crystal & method & remark & result \\
\hline
junction between In0.125Ga0.875As0.1875Sb0.8125 and Zn0.25Mg0.75Se0.0625Te0.9375, (001) orientation, at the in-plane lattice constant of InAs & ML-HSE06 + spin-orbit coupling & this method failed a lab check & E_v(In0.125Ga0.875As0.1875Sb0.8125) - E_v(Zn0.25Mg0.75Se0.0625Te0.9375) 1.18 eV \\
junction between AlxGa1−xAs (x = 0.9375) and Ge, (001) orientation, at the in-plane lattice constant of Si0.65625Ge0.34375 & ML-HSE06 + spin-orbit coupling & this method failed a lab check & E_v(Al0.9375Ga0.0625As) - E_v(Ge) -1.19 eV \\
junction between AlAs1−xSbx (x = 0.9375) and Al0.875Ga0.125As0.1875Sb0.8125, (110) orientation, at the in-plane lattice constant of GaSb & ML-HSE06 + spin-orbit coupling & this method failed a lab check & E_v(AlAs0.0625Sb0.9375) - E_v(Al0.875Ga0.125As0.1875Sb0.8125) 0.00 eV \\
junction between Hg0.1875Zn0.625Cd0.1875S0.4375Se0.5625 and Al0.5Ga0.5As0.4375P0.5625, (001) orientation, at the in-plane lattice constant of GaAs & ML-HSE06 + spin-orbit coupling & this method failed a lab check & E_v(Hg0.1875Zn0.625Cd0.1875S0.4375Se0.5625) - E_v(Al0.5Ga0.5As0.4375P0.5625) -0.48 eV \\
junction between CdS1−xTex (x = 0.75) and ZnxMg1−xTe (x = 0.375), (001) orientation, at the in-plane lattice constant of CdS0.25Te0.75 & ML-HSE06 + spin-orbit coupling & this method failed a lab check & E_v(CdS0.25Te0.75) - E_v(Zn0.375Mg0.625Te) 0.26 eV \\
In0.8125Al0.125Ga0.0625As/In0.125Al0.1875Ga0.6875Sb on In0.875Al0.125As(001) & ML-HSE06 + spin-orbit coupling & this method failed a lab check & E_v(In0.8125Al0.125Ga0.0625As) - E_v(In0.125Al0.1875Ga0.6875Sb) -0.71 eV \\
junction between GaP and In0.5Al0.5As0.75Sb0.25, (001) orientation, at the in-plane lattice constant of InP & ML-HSE06 + spin-orbit coupling & this method failed a lab check & E_v(GaP) - E_v(In0.5Al0.5As0.75Sb0.25) -0.15 eV \\
junction between AlAs1−xPx (x = 0.125) and In0.0625Al0.5625Ga0.375As0.4375Sb0.5625, (001) orientation, at the in-plane lattice constant of InP & ML-HSE06 + spin-orbit coupling & this method failed a lab check & E_v(AlAs0.875P0.125) - E_v(In0.0625Al0.5625Ga0.375As0.4375Sb0.5625) -0.69 eV \\
junction between Si1−xGex (x = 0.5) and Si0.8125Ge0.0625Sn0.125, (001) orientation, at the in-plane lattice constant of GaAs & ML-HSE06 + spin-orbit coupling & this method failed a lab check & E_v(Si0.5Ge0.5) - E_v(Si0.8125Ge0.0625Sn0.125) 0.09 eV \\
junction between AlxGa1−xAs (x = 0.125) and GaSb, (001) orientation, at the in-plane lattice constant of GaSb & ML-HSE06 + spin-orbit coupling & this method failed a lab check & E_v(Al0.125Ga0.875As) - E_v(GaSb) -0.31 eV \\
junction between ZnO and InxAl1−xN (x = 0.375), (0001) orientation, at the in-plane lattice constant of AlN & ML-HSE06 + spin-orbit coupling & this method failed a lab check & E_v(ZnO) - E_v(In0.375Al0.625N) 0.02 eV \\
junction between InxGa1−xP (x = 0.5) and AlxGa1−xAs (x = 0.4375), (110) orientation, at the in-plane lattice constant of Ge & ML-HSE06 + spin-orbit coupling & this method failed a lab check & E_v(In0.5Ga0.5P) - E_v(Al0.4375Ga0.5625As) -0.22 eV \\